Calculated results with some random noise added

When a nearest-neighbor pair of Li at a Ga site and F on the O site in β-Ga2O3 is calculated with approximate HSE06, the +2/+1 level, VBM-referenced is 0.27 eV.
When Se on the S site beside a N_S substitution in 2H-MoS2 is calculated with approximate HSE06, the binding energy with pair and constituents neutral is -0.13 eV.
When the first-neighbour pair formed by a vacant Zn site and Ga on the Zn sublattice in wurtzite ZnO (space group P63mc) is calculated with approximate HSE06, the fixed-charge binding energy (q = +1) is 0.6 eV.
We ran approximate r2SCAN on As migration by the interstitial mechanism in GeO2 (space group P3121) (α-quartz, charge -1) and found that its energy barrier for diffusion (excluding formation) (at least along [0 0 1]) is 1.34 eV.
When the V_Ga-F_i pair in wurtzite GaN is calculated with approximate HSE06 (remark: v_Ga–F_i(-4) may not be converged; v_Ga–F_i can rearrange into a lower defect; F_i can rearrange into a lower defect), the binding energy (attraction positive) for v_Ga(-3) + F_i(-1) → v_Ga–F_i(-4) is -0.28 eV.
When Hf substituting for Al next to N on the O sublattice in θ-Al2O3 is calculated with approximate HSE06 (remark: the host may rearrange around Hf_Al–N_O(+3)), the binding energy with the Fermi level at the valence band's top is -1.38 eV.
When a complex of substitutional Hf on the Al site and an empty Al lattice site at nearest-neighbour separation in rhombohedral LaAlO3 (space group R-3c) is calculated with approximate HSE06, the energy gain upon Hf_Al(+1) + v_Al(-3) → Hf_Al–v_Al(-2) is 0.12 eV.
We ran approximate HSE06 on the nearest-neighbour configuration of Ta on the Hf sublattice and Zr occupying one Hf site in o-HfO2 (space group Pca21) and found that its (0/-1) level measured from the valence band maximum is 5.43 eV.
When Ga interstitial with charge +1 in germanium is calculated with approximate HSE06, the migration barrier (in all three dimensions) is 1.26 eV.
We ran approximate r2SCAN on migration of interstitial Ni in Cu2O (space group Pn-3m) (cuprite, charge 0) (remark: At the highest saddle the closed shell isn't the lowest electronic state) and found that its kinetic barrier to long-range diffusion (in all three dimensions) is 0.83 eV.
We ran approximate HSE06 on H at an interstitial site with Al at a site normally held by Si as its nearest neighbour in zircon-type HfSiO4 and found that its energy lowering upon pairing, Al_Si(0) + H_i(+1) → Al_Si–H_i(+1) is 0.93 eV.
When P on the Si site beside Be on the Si site in 4H-SiC is calculated with approximate HSE06, the neutral complex dissociation energy is 2.96 eV.